Machine-learning estimates, not calculations

Task: estimate the surrogate HSE06 result for a complex of Zn substituting for Si and the Mg-on-Si substitution at nearest-neighbour separation in alpha-quartz SiO2 (remark: shallow levels aren't counted).
Answer: transition level above valence band (0/-1) 2.31 eV